Formula	Method	Remark	Conduction band discontinuity (Tm₀.₇Dy₀.₃O₁.₂₉N₀.₁₄ relative to GaN) [eV]
a-Tm₀.₇Dy₀.₃O₁.₂₉N₀.₁₄/GaN heterojunction	ML-r2SCAN with hybrid band edges	a learned potential made the glass; this method failed a lab check; 4f levels left out	1.31